Surrogate-model predictions

Calculations on cubic TmAu(110) on a monoclinic Ga2O3(100) substrate with estimated r2SCAN+rVV10 (remark: this method failed a lab check: work of separation) yield a work of interfacial separation of 1.59 J m⁻².